1. O9H11P3S2 [P-1]: ML-r2SCAN+rVV10 electron density of states mass 3.7 m_e
2. KN2SO2Br5 [P2_1/m]: ML-r2SCAN+rVV10 electron density of states mass 3.2 m_e
3. InNbMoO7 [Pca2_1]: ML-r2SCAN+rVV10 electron density of states mass 2.7 m_e
4. C8H7Co2O6P [Cc]: ML-r2SCAN+rVV10 electron density of states mass 15.0 m_e
5. ZnW(SeO4)2 [C2/m]: ML-r2SCAN+U electron density of states mass 4.8 m_e
6. F18H16 [C2/c]: ML-r2SCAN+rVV10 electron density of states mass 1.09 m_e
7. Cs2LaBiTe4 [P2/m]: ML-r2SCAN+rVV10 electron density of states mass 0.54 m_e
8. KRbPu2Mg4O12 [C2/c]: ML-DFT-r2SCAN electron density of states mass 9.9 m_e
9. barium chloride hydroxide [P3m1]: ML-DFT-r2SCAN electron density of states mass 0.46 m_e
10. LaScV6S18 [C2/m]: ML-DFT-r2SCAN electron density of states mass 5.7 m_e
11. AgPTe3F6 [C2/m]: ML-r2SCAN+rVV10 electron density of states mass 2.7 m_e
12. Ca4PbCl10 [I4/m]: ML-r2SCAN+rVV10 electron density of states mass 4.6 m_e